Within ML-r2SCAN meta-GGA, Ga7 Mg3 V1 Zn5 (P6$_3$/mmc, hexagonal) is found to have a cohesive energy of 2.36 eV/atom.
Within ML-r2SCAN meta-GGA, olivine-type NaLuGeO4 is found to have a cohesive energy of 5.61 eV/atom.